Q: What does ML-r²SCAN with HSE06 band edges give for the RhO₂/4H-SiC (000-1) interface (remark: this method failed a lab check)?
A: The electron injection barrier is 2.15 eV.

Q: What does ML-r²SCAN+rVV10 with HSE06 band edges give for tetragonal PrSF (001) grown on tetragonal CuAlS₂ (101) (remark: 4f levels left out)?
A: The valence band offset (PrSF relative to CuAlS₂) is -1.16 eV.

Task: estimate the ML-r²SCAN+rVV10 with HSE06 band edges result for cubic NaCl (100) grown on orthorhombic Sb₂S₃ (101).
Answer: valence band offset (NaCl relative to Sb₂S₃) -1.61 eV

Q: What does ML-r²SCAN+rVV10 give for amorphous Al₀.₆₉Ti₀.₂Nb₀.₁₁O₁.₇₁ (remark: a learned potential made the glass)?
A: The material density is 3.62 g/cm3.